# Values estimated by a neural network for known or invented materials (not calculations)

compound, space group, method, result
LaPdGe, I41md, ML-r2SCAN meta-GGA, minimum plasma energy ħω_p 2.57 eV
Mn4Cr4CoPt3O12, C2/m, ML-r²SCAN+U, magnetization M 0.002 μB per atom